Estimated by a model fitted to DFT

We ran ML-estimated hybrid DFT (HSE06) on Be on Ga's site next to interstitial Cl in wurtzite GaN in P63mc (remark: shallow levels aren't counted) and found that its E<sub>c</sub> − ε(-/0) is 0.17 eV.